AuPb2 on Ge(111) | ML-r²SCAN | interface energy: 0.5 J m⁻²
MgY/4H-SiC(0001) stack | ML-r²SCAN | interface energy: 0.9 J m⁻²
Gd3Si5/germanium(110) stack | ML-r²SCAN | interface energy: 0.0 J m⁻²
CuAl/Ga2AsP(001) stack | ML-r²SCAN | interface energy: 1.0 J m⁻²
V3Sn/InGaP2(110) stack | ML-r²SCAN | interface energy: 0.3 J m⁻²
CrB on diamond(001) | ML-r²SCAN | interface energy: 4.7 J m⁻²
Ti2AlN/aluminum antimonide (001) stack | ML-r²SCAN | interface energy: 0.5 J m⁻²
rhodium/beryllium telluride (110) stack | ML-r²SCAN | interface energy: 0.5 J m⁻²
PtGa2/silicon(111) stack, with O segregated at the interface | ML-r²SCAN | interface energy: -0.5 J m⁻²
lanthanum dicarbide/diamond(110) stack | ML-r²SCAN | interface energy: 3.7 J m⁻²
diplatinum silicide/zinc sulfide (110) stack | ML-r²SCAN | interface energy: 1.3 J m⁻²
MgPd on InAlP2(001) | ML-r²SCAN | interface energy: 0.5 J m⁻²
ScPd/SiGe(100) stack | ML-r²SCAN | interface energy: 0.2 J m⁻²
cobalt disilicide/4H-SiC(000-1) stack | ML-r²SCAN | interface energy: 1.7 J m⁻²
ZrGa2/aluminum nitride (10-10) stack | ML-r²SCAN | interface energy: 2.1 J m⁻²
YCu2/zinc oxide (0001) stack | ML-r²SCAN | interface energy: -4.1 J m⁻²
NbGa3/c-BN(110) stack | ML-r²SCAN | interface energy: 3.7 J m⁻²
VCoSi/4H-SiC(000-1) stack | ML-r²SCAN | interface energy: 2.7 J m⁻²
ZrOs/β-Ga2O3(100) stack | ML-r²SCAN | interface energy: -1.9 J m⁻²
ZrNi2Si2/silicon(110) stack | ML-r²SCAN | interface energy: 1.2 J m⁻²
Au2Bi/gallium phosphide (110) stack | ML-r²SCAN | interface energy: 0.6 J m⁻²
hafnium diboride/gallium nitride (0001) stack | ML-r²SCAN | interface energy: 0.0 J m⁻²
TiCr2/aluminum antimonide (110) stack | ML-r²SCAN | interface energy: 0.7 J m⁻²
Au3Cu on InGaAs2(110) | ML-r²SCAN | interface energy: 0.6 J m⁻²